Machine-learning estimates, not calculations

Fd-3m SrPd2(100) on Fm-3m CaO(100) / ML-predicted r2SCAN+rVV10 (remark: this method failed a lab check: work of separation) / work of separation per unit area 0.85 J m-2
V<sub>3</sub>B<sub>2</sub> (100)/KAs (001) junction / ML-predicted r2SCAN+rVV10 (remark: this method failed a lab check: work of separation) / work of separation per unit area 1.69 J m-2
Ta<sub>3</sub>B<sub>2</sub> (110)/BaAg<sub>2</sub> (112) junction / ML-predicted r2SCAN+rVV10 / work of separation per unit area 2.27 J m-2
SnF<sub>3</sub> (100)/KNdS<sub>2</sub> (10-14) junction / ML-predicted r2SCAN+rVV10 / work of separation per unit area 0.59 J m-2
Nb (110)/RuB<sub>2</sub> (110) / ML-predicted r2SCAN+rVV10 (remark: this method has passed no lab check, and failed one on pairs that react) / interface separation energy 4.98 J m-2
Al (111)/Ag<sub>2</sub>ZnSnS<sub>4</sub> (103) junction / ML-predicted r2SCAN+rVV10 (remark: this method failed a lab check: work of separation) / work of separation per unit area 1.29 J m-2
Ni<sub>3</sub>N (0001)/SrSn (111) junction / ML-predicted r2SCAN+rVV10 / work of separation per unit area 2.34 J m-2
Ti<sub>3</sub>AlC<sub>2</sub> (0001)/NbC (100) junction / ML-predicted r2SCAN+rVV10 / work of separation per unit area 3.88 J m-2
Cu (111)/ThNi<sub>2</sub> (10-10) junction / ML-predicted r2SCAN+rVV10 / work of separation per unit area 3.19 J m-2
Pm-3m ThRh3(111) on R-3 MgTiO3(0001) / ML-predicted r2SCAN+rVV10 (remark: this method failed a lab check: work of separation) / work of separation per unit area 1.55 J m-2
CsAuCl<sub>3</sub> (001)/PbTe (100) junction / ML-predicted r2SCAN+rVV10 / work of separation per unit area 0.17 J m-2
ScSe (100)/cubic CdS (100) junction / ML-predicted r2SCAN+rVV10 (remark: this method failed a lab check: work of separation) / work of separation per unit area 0.93 J m-2
Co<sub>2</sub>Si (100)/SnTe (100) junction / ML-predicted r2SCAN+rVV10 (remark: this method failed a lab check: work of separation) / work of separation per unit area 2.55 J m-2
Pm-3m CuAu3(100) on I-4 Cu2ZnGeTe4(001) / ML-predicted r2SCAN+rVV10 (remark: this method failed a lab check: work of separation) / work of separation per unit area 1.63 J m-2
Cu (111)/ZnTe (111)A junction / ML-predicted r2SCAN+rVV10 (remark: this method failed a lab check: work of separation) / work of separation per unit area 1.14 J m-2
P-3m1 TiTe2(0001) on Pnma BaBr2(100) / ML-predicted r2SCAN+rVV10 (remark: this method failed a lab check: work of separation) / work of separation per unit area 0.21 J m-2
AuI (001)/CdZnTe<sub>2</sub> (001) [zincblende (100)] junction / ML-predicted r2SCAN+rVV10 / work of separation per unit area 0.26 J m-2
F-43m NiMnSb(110) on Pm-3m TlBr(110) / ML-predicted r2SCAN+rVV10 (remark: this method failed a lab check: work of separation) / work of separation per unit area 0.94 J m-2
HfIr<sub>3</sub> (111)/CuS (0001) junction / ML-predicted r2SCAN+rVV10 / work of separation per unit area 2.58 J m-2
LaZn<sub>5</sub> (0001)/TaSi<sub>2</sub> (0001) junction / ML-predicted r2SCAN+rVV10 / work of separation per unit area 3.1 J m-2
BaNb<sub>4</sub>O<sub>6</sub> (001)/Cu (111) junction / ML-predicted r2SCAN+rVV10 / work of separation per unit area 1.49 J m-2
Bi (0001)/Mo<sub>5</sub>Si<sub>3</sub> (101) / ML-predicted r2SCAN+rVV10 (remark: this method has passed no lab check, and failed one on pairs that react) / interface separation energy 1.75 J m-2
Im-3m Ta(110) on P4/nmm PrSF(001) / ML-predicted r2SCAN+rVV10 (remark: this method failed a lab check: work of separation) / work of separation per unit area 2.27 J m-2
TiN (001)/Si<sub>2</sub>N<sub>2</sub>O (010) / ML-predicted r2SCAN+rVV10 (remark: this method failed its lab check) / interface separation energy 1.82 J m-2
Ta(110) on N-ended TaN(11−21) (ε-TaN structure) / ML-predicted r2SCAN+rVV10 (remark: this method has passed no lab check, and failed one on pairs that react) / interface separation energy 4.57 J m-2
Ce (111)/HfN (001) / ML-predicted r2SCAN+rVV10 (remark: this method has passed no lab check, and failed one on pairs that react) / interface separation energy 2.63 J m-2
Cu (111)/ZnTiO<sub>3</sub> (10-14) junction / ML-predicted r2SCAN+rVV10 (remark: this method failed a lab check: work of separation) / work of separation per unit area 1.06 J m-2
ScPd<sub>3</sub> (110)/La<sub>2</sub>BiO<sub>2</sub> (103) junction / ML-predicted r2SCAN+rVV10 / work of separation per unit area 1.91 J m-2
Pm-3n Nb3Te(100) on Fm-3m Au(110) / ML-predicted r2SCAN+rVV10 / work of separation per unit area 3.38 J m-2
Pt (111)/Ni (100) junction / ML-predicted r2SCAN+rVV10 / work of separation per unit area 4.94 J m-2
I41/amd Sn(110) on R3m MoS2(0001) / ML-predicted r2SCAN+rVV10 (remark: this method failed a lab check: work of separation) / work of separation per unit area 0.38 J m-2
SrTl (110)/Si (100) junction / ML-predicted r2SCAN+rVV10 (remark: this method failed a lab check: work of separation) / work of separation per unit area 2.15 J m-2